Surrogate-model predictions for possibly hypothetical materials:

[ML-DFT-r2SCAN] Y2RuO6 in P212121: formation energy per atom = -2.6 eV/atom
[ML-r2SCAN+rVV10] Sr₄P₂Te in No. 227: formation energy per atom = -1.4 eV/atom
[ML-r2SCAN+U+rVV10] K2Na2Mn3Cl10 in I4/mmm: formation energy per atom = -1.9 eV/atom
[ML-DFT-r2SCAN] intermetallic Y₄Pd₂Pt₃Au₉ in No. 2: formation energy per atom = -0.8 eV/atom
[ML-r2SCAN+U+rVV10] yttrium nickel fluoride (YNiF₆) in No. 2: formation energy per atom = -3.1 eV/atom
[ML-DFT-r2SCAN] NiOs8Rh3Se2S8 in R3m: formation energy per atom = -0.2 eV/atom
[ML-DFT-r2SCAN] intermetallic LiYSnBi in No. 129: formation energy per atom = -0.7 eV/atom
[ML-DFT-r2SCAN] Ca4LaO(GaO3)3 in Cm: formation energy per atom = -2.9 eV/atom
[ML-DFT-HSE06] Ta2O5 in P42/mnm: formation energy per atom = -2.9 eV/atom
[ML-DFT-HSE06] CeGePO6 in P312: formation energy per atom = -2.6 eV/atom
[ML-r2SCAN+U] MnTeO₂ in No. 1: formation energy per atom = -1.3 eV/atom
[ML-DFT-r2SCAN] scandium tungsten nitride (Sc₃W₈N₁₆) in No. 166: formation energy per atom = -0.8 eV/atom